Machine-learning estimates, not calculations

formula  system  functional  remark  result
rutile GeO2  K interstitial adjacent to Nb substituting for Ge  surrogate DFT-HSE06  -  binding energy (positive if they attract) (Nb_Ge(+1) + K_i(+1) + 2 e⁻ → Nb_Ge–K_i(0)) -0.2 eV
GaN  Cr interstitial adjacent to Sn substituting for Ga  ML-DFT-HSE06  shallow levels aren't counted  transition level above valence band (+1/0) 3.19 eV